compound	symmetry	case	functional	remark	result
Cr$_{16}$SbAs$_{3}$Se$_{32}$	Cm	-	ML-r²SCAN+rVV10, quasi-harmonic to first order	-	α$_{V}$/3 at 300 K (r2SCAN) 11.2 10⁻⁶/K
NH$_{4}$CdBr$_{3}$	Pnma	T = 300 K	ML-r²SCAN+rVV10	-	κ$_{L}$ (isotopically pure) 0.91 W m-1 K-1
TiW4B6	Cmmm	B migration by the vacancy mechanism, path: the easiest	ML-r²SCAN on a learned potential's paths	-	migration energy barrier 1.28 eV
TiGe$_{3}$C$_{4}$	R3m	-	ML-r2SCAN	-	predicted band gap 1.33 eV
BaSnO3/SrZrO3 on SrTiO3(001)	-	-	an ML model of a dielectric-dependent hybrid with spin–orbit coupling	this method failed a lab check	valence band discontinuity ΔE$_{v}$ (positive if higher in BaSnO$_{3}$) -0.23 eV
silver(I) nitrate	R$\bar{3}$c	-	ML-r²SCAN+rVV10	-	shear modulus 10.4 GPa
Co$_{2}$Ti$_{3}$La(PO$_{4}$)$_{6}$	R3	-	ML-r²SCAN+U	-	hole mass 26.3 mₑ
Ba$_{2}$B$_{4}$Se$_{13}$	P2$_{1}$/c	titanium at the selenium position	ML-HSE06	further charges may be stable	acceptor ionization energy (0/−1) 1.42 eV
a-Al$_{0.9}$Zr$_{0.1}$O$_{0.41}$N$_{0.76}$	-	-	ML-r²SCAN+rVV10	a learned potential made the glass	formation energy E$_{f}$ -1.99 eV atom⁻¹
KGaAsH	P3m1	-	ML-r²SCAN+rVV10	-	hole mass 0.51 mₑ
AgRh$_{3}$	Pmmn	(021) surface	ML-RPBE	-	C adsorption energy (RPBE) 1.63 eV
RbK2Bi2InS6	P-3m1	-	ML-r²SCAN+rVV10	-	shear modulus 26.7 GPa
KYBeF$_{6}$	P2$_{1}$/m	-	ML-r2SCAN	-	hole mass 11.8 mₑ
Ta$_{2}$Ni (211)/Bi$_{2}$O$_{2}$Se (112)	-	-	ML-r²SCAN+rVV10 with HSE06 band edges	this method failed a lab check	barrier height Φ$_{Bn}$ -0.58 eV
KCr3Rh2S8	C2/m	(20-1) surface	ML-r2SCAN	-	ionization potential 3.86 eV
Cs2Hg2CdTe3S	C2/m	-	ML-r²SCAN, without spin-orbit coupling, over all directions	-	average electron effective mass 0.29 mₑ